Estimates, from a fitted model

# ML-estimated band gap [eV]; ML-estimated modulus of compression [GPa]; ML-estimated room-temperature thermal conductivity [W/m·K]; ML-estimated Debye temperature [K]
Na3SBr0.9I0.1 3.36 24.7 1.65 277
Na0.1K0.9AsSe2 (#9) 1.86 15.8 0.77 161
Ba2GaYS5 3.12 50.1 1.08 270
Cu2O0.95N0.05 2.29 112 4.52 179
La3.8Tb0.2Se3O4 1.83 78 2.20 274
Ca2Zn0.02Mg0.98Ge2O7 5.46 90 2.30 372
AgAuGeS4Sr 1.85 42.3 0.55 194
Ti4Pt2O9F2 2.11 165 3.49 440
Rb2In3AgSe6 1.71 24.6 0.59 160
CuHg0.92Sn0.08C4S4N4 2.46 14.4 1.59 177
Ba5Sb2Pb3S3O11 2.14 45.8 0.97 226
AlV3S9 0.72 48.4 2.35 329
B3Sr10Cl3O13 5.42 66 1.85 336
TeOSe (#194) 1.91 29.1 1.91 193
Pr2Cu2Se2O3 1.55 84 2.62 277
RbZn4In5S12 2.69 45.3 1.84 246
Er1.99Eu0.01O2S (P-3m1) 4.65 128 7.1 386
KBi3P4Se6S5 1.61 25.0 0.71 174
TmTlO2 2.64 92 1.88 251
YSiSbO6 5.13 163 6.9 570
Pb0.94Sr0.06S 0.63 53 1.41 195
Nd2ZnCoO5 (I4/mcm) 2.54 149 2.36 396
Be3N1.94O0.06 3.98 222 29.3 1310
CsTi1.4W0.6O6 3.17 88 1.31 351
Ag4SnSe4 1.06 35.6 0.233 143
Ag1.8S0.98La0.02 1.20 61 0.323 162
V4Cu9Br2O18 1.71 80 1.82 363
Hg4ZnRh2O8 1.70 126 2.41 219
NaBa4CoO4(TeO3)2 2.66 76 1.21 304
K0.96Rb0.04Cu3S2 1.46 46.0 0.80 256
Zn0.7S0.8Ga0.3P0.2 2.79 72 4.92 346
Sr0.58Eu0.42B6 (Pm-3m) 0.84 151 14.1 708